Machine-learning estimates for real and hypothetical materials (not calculations).

formula	space group	system	method	remark	result
monoclinic Au2BiInNa3SbSe7	P21, monoclinic	(011) slab	ML-r2SCAN+rVV10	-	surface energy 0.37 J m⁻²
amorphous Al83B17 oxynitride with 64% N	-	-	ML-r2SCAN meta-GGA	a learned potential made the glass	low-frequency dielectric constant 9.2
tetragonal CMn4Si2Ti2	I4/mcm, tetragonal	(112) slab	ML-r2SCAN meta-GGA	-	workfunction 3.97 eV
Mn3Ge	P63/mmc	-	ML-DFT-LDA	-	elastic shear modulus 78 GPa
triclinic C15H15ClN2O3	P-1, triclinic	-	ML-r2SCAN+rVV10	-	incompressibility 13.5 GPa
CaxPb1−xHfO3 (x = 0.5)/BiLuO3 (substrate: BaSnO3(001))	-	-	an ML model of a dielectric-dependent hybrid + spin-orbit coupling	this method failed a lab check	VBM of Ca0.5Pb0.5HfO3 relative to BiLuO3 -0.05 eV
PdBi2/InGaP2(001)	-	-	ML-r2SCAN with HSE06 band edges	this method failed a lab check	electron injection barrier 0.97 eV
tetragonal Ir2MgTi	P4/mmm, tetragonal	-	ML-r2SCAN meta-GGA	-	estimated band gap 0.00 eV
ZrBi/β-Ga2O3(100)	-	-	ML-r2SCAN meta-GGA	-	specific interface energy γ_i -2.74 J m⁻²
monoclinic Al2CrMgS2Te3	Cm, monoclinic	-	ML-r2SCAN and r2SCAN+rVV10	-	optical permittivity ε_opt 6.41
monoclinic Be4GdSbTe8Zn	Cc, monoclinic	at a temperature of 300 K	ML-r2SCAN+rVV10	-	isotopically pure lattice thermal conductivity 2.20 W/(m·K)
UO_x-inserted amorphous SiO2/HfO2	-	-	ML-r2SCAN meta-GGA	a learned potential made the glass; this method failed a lab check; the HfO2 is largely crystalline	gate threshold voltage shift -0.257 V
amorphous SiO2/HfO2 stack with an oxide layer whose cations are 50% calcium and 50% thulium	-	-	ML-r2SCAN meta-GGA	a learned potential made the glass; this method failed a lab check; the HfO2 is largely crystalline	gate threshold voltage shift -0.597 V
TiN(001)/rock salt-type CaO(110)	-	-	ML-r2SCAN+rVV10 with HSE06 band edges	-	electron injection barrier 1.40 eV
KTlH2C4O8	Cc	neutral H vacancy, H-rich	ML-r2SCAN meta-GGA	-	defect formation energy 2.43 eV
glassy GeTeS (atomic ratio Ge:Te:S = 12:23:65)	-	-	ML-r2SCAN+rVV10	a learned potential made the glass	E 14.2 GPa